Approximate values from a learned model for possibly hypothetical materials (not simulated directly).

1. Sr/diamond (110) Schottky contact: ML-r2SCAN with HSE06 band edges (remark: this method failed a lab check) electron injection barrier 3.9 eV
2. Sc$_2$Sb/GaAs (001) Schottky contact: ML-r2SCAN with HSE06 band edges (remark: this method failed a lab check) electron injection barrier 0.3 eV
3. low-cristobalite GaO$_4$P: ML-DFT (r2SCAN) clamped-ion dielectric permittivity ε(∞) 2.5
4. Al$_8$Ga$_6$Ta$_3$V$_5$ (space group P4mm): ML-DFT (r2SCAN) shear modulus G 105 GPa